Estimates for ideal, clean interfaces

| compound | theory | remark | separation work [J/m2] |
|---|---|---|---|
| P63/mmc Mg(10-11) on Immm RbO(001) | estimated r²SCAN+rVV10 | this method failed a lab check: work of separation | 0.2 |